Estimated by a model fitted to DFT

ML-estimated hybrid DFT (HSE06) run on monoclinic hafnium oxide, Se-Al pair (SeO–AlHf) finished: pairing energy for Al(Hf)⁻ + Se(O)⁰ -> (Al(Hf)–Se(O))⁻ (energy cost of separating the pair) = 1.36 eV
ML-hybrid DFT (HSE06) run on gallium phosphide, K-Hf pair (K(i)–Hf(Ga)) (remark: shallow levels aren't counted) finished: transition level (2+/0) above E_v = 2.15 eV
ML-estimated hybrid DFT (HSE06) run on hexagonal lanthanum oxide (P-3m1), C-C pair (CO–CO) finished: pairing energy for E_F at midgap (energy cost of separating the pair) = 2.86 eV
ML-predicted hybrid DFT (HSE06) run on alpha-quartz silica (P3221), B-As pair (BSi–AsSi) finished: pairing energy for As(Si)⁺ + B(Si)⁰ -> (As(Si)–B(Si))⁺ (energy cost of separating the pair) = 0.28 eV
ML-hybrid DFT (HSE06) run on hafnon (hafnium silicate), Sc-S pair (ScSi–SO) finished: pairing energy for S(O)²⁺ + Sc(Si)⁻ -> (S(O)–Sc(Si))⁺ (energy cost of separating the pair) = 1.8 eV
ML-hybrid DFT (HSE06) run on aluminum arsenide, H-F pair (H(i)–F(As)) (remark: shallow levels aren't counted) finished: transition level (3+/+) above E_v = 0.04 eV
ML-predicted hybrid DFT (HSE06) run on bixbyite scandium oxide, interstitial As diffusion, q = +3 finished: migration barrier = 1.88 eV
ML-predicted hybrid DFT (HSE06) run on monoclinic zirconia (P21/c), W-In pair (WZr–InZr) finished: pairing energy for In(Zr)⁻ + W(Zr)⁰ -> (In(Zr)–W(Zr))⁻ (energy cost of separating the pair) = 0.11 eV
estimated DFT (r2SCAN) run on cuprite cuprous oxide, interstitial Pd diffusion, q = +2 finished: migration barrier = 0.81 eV
ML-predicted hybrid DFT (HSE06) run on α-Al2O3 (R-3c), C on O's site next to Sb on Al's site (remark: shallow levels aren't counted) finished: transition level (4+/2+) above E_v = 2.07 eV
ML-estimated hybrid DFT (HSE06) run on β-Ga2O3 (C2/m), I on O's site next to Zn on Ga's site (remark: shallow levels aren't counted) finished: donor level (+/0) above E_v = 1.18 eV
ML-hybrid DFT (HSE06) run on 3C-silicon carbide, interstitial I diffusion, q = +1 finished: migration barrier = 1.77 eV
ML-estimated hybrid DFT (HSE06) run on gallium nitride, Te-Al pair (TeN–AlGa) finished: pairing energy for Al(Ga)⁰ + Te(N)²⁺ -> (Al(Ga)–Te(N))²⁺ (energy cost of separating the pair) = 0.04 eV
surrogate hybrid DFT (HSE06) run on beta-silicon nitride, P-Mg pair (PN–MgSi) finished: pairing energy for Mg(Si)²⁻ + P(N)⁰ -> (Mg(Si)–P(N))²⁻ (energy cost of separating the pair) = -0.2 eV
ML-estimated DFT (r2SCAN) run on zinc-blende boron nitride, interstitial Pd diffusion, q = 0 finished: migration barrier = 1.11 eV
ML-estimated hybrid DFT (HSE06) run on 2H-MoS2 (P63/mmc), Cl on S's site next to Hf on Mo's site finished: pairing energy for E_F at midgap (energy cost of separating the pair) = 1.37 eV
ML-hybrid DFT (HSE06) run on CuAu-I ordered In0.5Ga0.5As (P-4m2), Hf-C pair (HfGa–CGa), an ordered alloy finished: pairing energy for C(Ga)⁺ + Hf(Ga)⁺ + e⁻ -> (C(Ga)–Hf(Ga))⁺ (energy cost of separating the pair) = -0.07 eV
surrogate DFT (r2SCAN) run on WSe2 (P63/mmc), Br migration by the interstitial mechanism, bulk 2H, charge -1 finished: migration barrier = 1.23 eV
ML-hybrid DFT (HSE06) run on cubic diamond (carbon), Sb-Mg pair (SbC–MgC) finished: pairing energy for Mg(C)⁰ + Sb(C)⁺ -> (Mg(C)–Sb(C))⁺ (energy cost of separating the pair) = 4.33 eV
ML-DFT (r2SCAN) run on zinc selenide, interstitial Be diffusion, q = 0 finished: migration barrier = 0.79 eV
estimated hybrid DFT (HSE06) run on gallium arsenide, Na-As pair (NaGa–AsGa) (remark: shallow levels aren't counted) finished: acceptor level (0/−) above E_v = 1.07 eV
surrogate hybrid DFT (HSE06) run on wurtzite AlN (P63mc), vacancy of Al next to interstitial Cl finished: pairing energy for neutral pair from neutral constituents (energy cost of separating the pair) = 4.96 eV
ML-predicted DFT (r2SCAN) run on rhombohedral lanthanum aluminate, interstitial Zr diffusion, q = +2 finished: migration barrier = 1.99 eV
ML-estimated DFT (r2SCAN) run on tetragonal strontium titanate, interstitial Al diffusion, q = +3 finished: migration barrier = 0.84 eV